Surrogate-model predictions for materials that may not exist

| compound | functional | barrier height Φ_Bn [eV] |
|---|---|---|
| Fe(110) bonded to Sr-terminated SrHfO₃(101) | ML-r²SCAN+rVV10 with HSE06 band edges | 2.0 |
| Mo(110) bonded to baddeleyite-type ZrO₂(1̄11) | ML-r²SCAN+rVV10 with HSE06 band edges | 1.4 |